FrNaCa2Br6 (R-3) by ML-r2SCAN+rVV10 → ab-plane hole mass 5.0 m0
Ba3As2P (P-62m) by ML-r2SCAN+rVV10 → ab-plane hole mass 1.49 m0
SrSnF4 (I41/a) by ML-r²SCAN → ab-plane hole mass 3.04 m0
Ba8Mg7SiSe17 (R-3c) by ML-r²SCAN → ab-plane hole mass 2.68 m0